Estimates for ideal, clean interfaces

| formula | functional | remark | work of separation W_sep [J/m²] |
|---|---|---|---|
| TiSb2 (110) [I4/mcm] on a BaBr2 (001) [Pnma] substrate | surrogate r2SCAN+rVV10 | this method failed a lab check: work of separation | 0.51 |
| ζ-Fe2N-type Mo2C (111)–Ga (010) interface | surrogate r2SCAN+rVV10 | this method has passed no lab check, and failed one on pairs that react | 3.05 |
| YPd3 (111) [Pm-3m] on an OsP2 (010) [Pnnm] substrate | surrogate r2SCAN+rVV10 | this method failed a lab check: work of separation | 3.17 |
| WTe2 (001) [Pmn21] on a BaSe (100) [Fm-3m] substrate | surrogate r2SCAN+rVV10 | this method failed a lab check: work of separation | 0.35 |
| matlockite-type LaOBr (001)–Ce (111) interface | surrogate r2SCAN+rVV10 | this method failed a lab check: a work of adhesion's change between two substrates | 0.67 |
| Fm-3m Al(110) on Pm-3m ThRh3(111) | surrogate r2SCAN+rVV10 | - | 3.62 |
| SrHg (110) [Pm-3m] on a NbPd3 (112) [I4/mmm] substrate | surrogate r2SCAN+rVV10 | - | 2.47 |
| Ni3Se2 (10-11) [R32] on a HoAs (100) [Fm-3m] substrate | surrogate r2SCAN+rVV10 | - | 1.61 |
| PtAs2 (110) [Pa-3] on a HfS3 (001) [P21/m] substrate | surrogate r2SCAN+rVV10 | - | 0.4 |
| Cu2S (100) [P43212] on a SrCN2 (01-12) [R-3m] substrate | surrogate r2SCAN+rVV10 | - | 0.56 |
| NdOBr (001) [P4/nmm] on an InS (100) [Pnnm] substrate | surrogate r2SCAN+rVV10 | - | 0.23 |
| DyH2 (111) [Fm-3m] on a KLaO2 (0001) [R-3m] substrate | surrogate r2SCAN+rVV10 | this method failed a lab check: work of separation | 0.15 |